# A fitted model's guesses for materials that may not exist

Within ML-r2SCAN, Ta12Nb5Al10V6Pt3 (P4/mmm, tetragonal) is found to have an E_coh per atom of 6.21 eV per atom.

TiVIn2 (Fm-3m, cubic) was studied in ML-r2SCAN, where its E_coh per atom equals 3.61 eV per atom.

Within ML-r2SCAN+rVV10, Ti18H16O4Cr2 (P-1) is found to have an E_coh per atom of 4.49 eV per atom.

Sr2Lu6Ni3Sn2Sb8 (Im-3m, cubic) was studied in ML-r2SCAN+rVV10, where its E_coh per atom equals 4.47 eV per atom.

Within ML-r2SCAN, Sr3TiSi2O9 (R3c, rhombohedral) is found to have an E_coh per atom of 6.29 eV per atom.

Ag2ZnSnSe2S2 (C2) was studied in ML-r2SCAN+rVV10, where its E_coh per atom equals 3.30 eV per atom.

Within ML-r2SCAN, Sr2Rh3Sn9 (P6/m) is found to have an E_coh per atom of 4.02 eV per atom.

Within ML-r2SCAN, Ru3IrZnGa3 (P63/mcm) is found to have an E_coh per atom of 4.71 eV per atom.

Ba2PdH6 (I4/mmm, tetragonal) was studied in ML-r2SCAN, where its E_coh per atom equals 3.05 eV per atom.

Within ML-r2SCAN+rVV10, Mg7Cd8MoSe8S8 (R3m, rhombohedral) is found to have an E_coh per atom of 3.37 eV per atom.

NaMnFeO5 (Cmc2_1, orthorhombic) was studied in ML-r2SCAN, where its E_coh per atom equals 4.54 eV per atom.

Within ML-r2SCAN+rVV10, CaZnSi2P4 (P222_1, orthorhombic) is found to have an E_coh per atom of 3.96 eV per atom.

Sc2GeSe (Cmcm, orthorhombic) was studied in ML-r2SCAN, where its E_coh per atom equals 4.97 eV per atom.

Within ML-r2SCAN, BaTa2B4O12 (C2/c, monoclinic) is found to have an E_coh per atom of 6.97 eV per atom.

Tl2Ge2O3 (C2/c, monoclinic) was studied in ML-r2SCAN+rVV10, where its E_coh per atom equals 4.19 eV per atom.

Zn7In14As2Ir7Ru3 (I4/mmm) was studied in ML-r2SCAN+rVV10, where its E_coh per atom equals 4.02 eV per atom.

ordered Cd0.5Mg0.5Se (Immm, orthorhombic) was studied in ML-r2SCAN+rVV10, where its E_coh per atom equals 3.15 eV per atom.

Hg5Te3Pd5O2 (P1) was studied in ML-r2SCAN, where its E_coh per atom equals 2.67 eV per atom.

Within ML-r2SCAN+rVV10, Ba2BeAl2Ge2Se10 (Pnma) is found to have an E_coh per atom of 4.11 eV per atom.

ScSb2Ga2 (C2/m) was studied in ML-r2SCAN, where its E_coh per atom equals 3.40 eV per atom.

Within ML-r2SCAN, YScZr2S6 (C2/m) is found to have an E_coh per atom of 5.77 eV per atom.

AlPt6Cu2 (Fmmm, orthorhombic) was studied in ML-r2SCAN, where its E_coh per atom equals 5.45 eV per atom.

Within ML-r2SCAN, Na2AsHF6 (P1, triclinic) is found to have an E_coh per atom of 3.69 eV per atom.

Ni7Ga (P3m1, trigonal) was studied in ML-r2SCAN, where its E_coh per atom equals 4.53 eV per atom.